Estimates, from a fitted model

# ML-estimated lattice parameter a [nm]; ML-estimated melting point [kelvins]; ML-estimated thermal conductivity [W/(cm K)]
H2 I3 Ni1 O2 Pb2 (I41/acd) = 0.802 803 0.0076
Nb2 S9 Sr3 Zn1 (P-3m1) = 0.656 1370 0.0080
P63 La3AgOsSe7 = 1.170 1508 0.0076
Au1 S2 Ti1 (P63/mmc) = 0.3467 1368 0.0175
P6/mmm NdGaSb = 0.4612 1416 0.093
P63/mmc Sc0.47Nb0.53Fe2 = 0.4977 1680 0.116
P4/mbm Sm2CdSn2 = 0.789 1547 0.116
I-42d Li0.23AlAg0.77Se2 = 0.6032 1189 0.0066
N2 Si2 Tb1 (P-3m1) = 0.4328 1928 0.198
Pr1 Pt1 Si1 (P63/mmc) = 0.4181 1932 0.062
Ce1 In1 Mg2 (Fm-3m) = 0.781 1160 0.177
Im-3m Fe0.9Co3.1 = 0.3183 1703 1.03
P4mm PbHf0.51Ti0.49O3 = 0.3973 1536 0.0183
B2 C1 Co2 Sc1 (I4/mmm) = 0.3433 1878 0.296
Fd-3m Ni0.513Fe2.452In0.01O4 = 0.802 1725 0.079
Cs2 O5 Si1 Ti1 (P4/nmm) = 0.741 1498 0.0173